Properties predicted by machine learning for possibly hypothetical materials:

crystal; method; remark; separation work [J m⁻²]
Sb2Se2Te (2L); ML-r2SCAN+rVV10; this method failed a lab check; 0.310
ZrTeSe (2L); ML-r2SCAN+rVV10; this method failed a lab check; 0.295
LuHCl (2L); ML-r2SCAN+rVV10; this method failed a lab check; 0.236
Na2Pd(OH)6 (2L); ML-r2SCAN+rVV10; this method failed a lab check; 0.602
FeGa2Se4 (2L); ML-r2SCAN+rVV10; this method failed a lab check; 0.261
bilayer TaTe2; ML-r2SCAN+rVV10; this method failed a lab check; 0.413
bilayer Ni2SbTe2; ML-r2SCAN+rVV10; this method failed a lab check; 0.423
InCSO3F3 (2L); ML-r2SCAN+rVV10; this method failed a lab check; 0.178
bilayer NiCl2O8; ML-r2SCAN+rVV10; this method failed a lab check; 0.186
ZrTaS4 (2L); ML-r2SCAN+rVV10; this method failed a lab check; 0.320
bilayer CaHgP2Se6; ML-r2SCAN+rVV10; this method failed a lab check; 0.250
bilayer TcCl3; ML-r2SCAN+rVV10; this method failed a lab check; 0.226